We used a machine-learned model to estimate what the named method would give for every value below; these are not calculations or measurements. Some random noise has been added.

Question: For Ca(001) on WC-ended ζ-Fe2N-type W2C(110) with B at a dose of 1.7e14 cm^-2 where the two meet (remark: not checked against measurements), what is the relaxed work of separation (impurity left on the energetically preferred surface) in estimated r2SCAN? Answer: 1.99 J/m2.
What does estimated r2SCAN+rVV10 give for the work of separation of Nb(110) bonded to B-ended Ta2B(001) (CuAl2 structure) with Zr at 0.44 monolayer coverage in between (remark: this method has passed no lab check, and failed one on pairs that react)? 2.7 J/m².
The estimated r2SCAN+rVV10 relaxed work of adhesion for the Ta(110)-on-Ni2Si(100) (Co2Si structure) interface carrying an amount of Mn equivalent to 1/3 ML (remark: this method has passed no lab check, and failed one on pairs that react) is 4.8 J/m².
We consider the first-neighbour pair formed by the Cl_i defect and Ta on the Ge sublattice in germanium, for which the estimated HSE06 pairing energy (isolated neutral defects minus neutral pair, positive if bound) is 1.8 eV.
This section concerns substitutional Sn at the GdSi2/Si(001) interface (remark: an idealized interface), whose segregation energy (dopant energy at the best interface site minus that inside the semiconductor) in estimated r2SCAN is -0.65 eV.
Applied to W(110) on rock salt-type CaO(110) with 1/4 ML of Ti where the two meet (remark: this method failed a lab check: a work of adhesion's change between two substrates), estimated r2SCAN+rVV10 gives the work of separation (relaxed separated slabs minus the joined interface, per unit area, with the impurity on its preferred side) as 3.0 J/m².
Estimated r2SCAN+rVV10 relaxed work of separation (cost per unit area of detaching the film, with the impurity on the more favourable face) for the Pt3Sn(111)/O-ended delafossite-type PdCoO2(0001) interface with 12.3 atoms/nm² of B (remark: this method has passed no lab check, and failed one on pairs that react): 3.3 J/m².
Estimated HSE06 puts the binding energy (drop in energy from two distant neutral defects to one neutral pair) for one La atom in place of a host Ge atom and substitutional N on the Ge site in adjacent positions in the SiGe lattice at 3.2 eV.
The estimated r2SCAN prediction for the interface segregation energy of P on a host lattice site sitting between the LaC2 (relaxed from COD 4124622) film and the Si(001) surface (remark: an idealized interface) is -1.19 eV.
Density functional theory with estimated HSE06 puts the binding energy (drop in energy from two distant neutral defects to one neutral pair) for fluorite CeO2 containing a single Zn atom replacing Ce and the Ni_i defect as nearest neighbours at about 5.1 eV.
The estimated HSE06 value of the pairing energy (isolated neutral defects minus neutral pair, positive if bound) for the Pd_i defect next to Pd at a site normally held by Zn in ZnSe is 1.5 eV.
The value we adopt for the estimated HSE06 binding energy (drop in energy from two distant neutral defects to one neutral pair) of one Zn atom in an interstitial position and one Zn atom in place of a host Al atom on neighbouring sites in AlN is 5.1 eV.
For Sn occupying one Ge site at the buried interface of HfRh-covered Ge(001) (remark: an idealized interface), estimated r2SCAN gives the segregation energy (energy change on moving the dopant from inside the semiconductor to its most stable interface site) as -0.3 eV.
This section concerns the B-on-Si substitution placed at the NbSi2-on-SiGe(001) interface (remark: an idealized interface), whose segregation energy (energy change on moving the dopant from inside the semiconductor to its most stable interface site) in estimated r2SCAN is -0.30 eV.
The value we adopt for the estimated r2SCAN interface segregation energy (referenced to the dopant inside the semiconductor, negative if the best interface site attracts it) of a single Ni interstitial sitting between the amorphous Tm0.9Zn0.1O1.45 film and the Ge(001) surface (remark: an idealized interface; a learned potential made the glass) is -1.8 eV.
The short answer is that the estimated HSE06 sequential binding energy (energy with which the preformed neutral cluster holds one further neutral interstitial) for a single Ti interstitial added to a single In2V defect in Si (Fd-3m) is 1.7 eV.
